Provenance: each value below was estimated by a machine-learned model emulating the named method, and none was calculated or measured. Some random noise has been added.

The short answer is that the ML-estimated HSE06 pairing energy (isolated neutral defects minus neutral pair, positive if bound) for BeO (P63mc) with Mo at a site normally held by Be sitting right next to a vacant O site is 1.5 eV.
If you need the neutral-state binding energy for the nearest-neighbour configuration of S substituting for Ge and P on the Si sublattice in SiGe, ordered as zinc blende (the real alloy is random), ML-estimated HSE06 gives 1.3 eV.
We report the ML-estimated HSE06 neutral-state binding energy for the nearest-neighbour pair of substitutional Ru and a single Ag interstitial in Si as about 2.02 eV.
The short answer is that the ML-estimated r2SCAN+rVV10 relaxed adhesion energy (work per area to split the interface, minimized over which surface keeps the impurity) for the Al(111)/Zr-ended ZrB2(0001) (aluminium diboride structure) junction incorporating 3.3 H atoms per square nanometre (remark: this method has passed no lab check, and failed one on pairs that react) is 2.94 J/m2.
Modelling a pair of adjacent defects in Ge (Fd-3m) comprising Pd on the Ge sublattice and substitutional Al with ML-estimated HSE06, one finds that the binding energy (neutral pair relative to its separate neutral parts, positive if bound) is 0.7 eV.
For a layer of Mo(110) on a substrate of Na2O(111) (antifluorite structure) with 3.8 atoms/nm² of N sandwiched between them (remark: this method failed a lab check: a work of adhesion's change between two substrates), the relaxed work of adhesion expected from ML-estimated r2SCAN+rVV10 is about 0.60 J/m2.
The ML-estimated HSE06 functional places the neutral-state binding energy for the nearest-neighbour pair of Te on the O sublattice and the Br_O substitutional defect in anatase TiO2 at about 0.79 eV.
ML-estimated HSE06 puts the neutral-state binding energy for one Pd atom in place of a host Ge atom next to substitutional Au on the Si site in SiGe, ordered as zinc blende (the real alloy is random) at about 0.34 eV.
Checked the ML-estimated r2SCAN work of separation for NiAl(110) deposited over Si at 6.1 atoms per nm² on Mo2C(111) (ζ-Fe2N structure) (remark: not checked against measurements) and got 2.1 J/m2.
The ML-estimated HSE06 number for the defect-pair binding energy of one B atom in an interstitial position as a nearest neighbour of one Zn atom in an interstitial position in wurtzite GaN (remark: all defects neutral) is 1.0 eV.
Next is the TiSi2/Ge(001) heterointerface hosting Be occupying one Ge site (remark: an idealized interface), where ML-estimated r2SCAN puts the segregation energy (best interface site versus semiconductor bulk, negative values favour pile-up) at -1.0 eV.
The value we adopt for the ML-estimated HSE06 cluster binding energy (isolated neutral vacancy and dopants minus the neutral cluster) of a vacancy with one Bi and two Ga on neighbouring lattice sites in Ge is about 2.6 eV.
We report the ML-estimated r2SCAN+rVV10 work of adhesion (energy per area to part the interface into relaxed surfaces, leaving the impurity where the energy is lower) for Pt(111) on tetragonal zirconia-type ZrO2(001) with S at an areal density of 10.3 nm^-2 between them (remark: this method failed a lab check: a work of adhesion's change between two substrates) as 0.3 J/m².
This section concerns As on a host lattice site at the junction of Ti (hcp) and Ge(001) (remark: an idealized interface), whose dopant segregation energy (best interface site relative to the semiconductor interior, negative if the interface is preferred) in ML-estimated r2SCAN is about -1.9 eV.
Applied to the Pt_i defect as a nearest neighbour of interstitial Cu in zinc-blende ZnTe, ML-estimated HSE06 gives the pair binding energy (neutral charge states, negative if unbound) as 1.3 eV.
The ML-estimated HSE06 data give the pair binding energy (energy of the isolated neutral defects minus that of the neutral pair) for Zn on the Si sublattice next to an empty Ge lattice site in SiGe, ordered as zinc blende (the real alloy is random) as 1.4 eV.
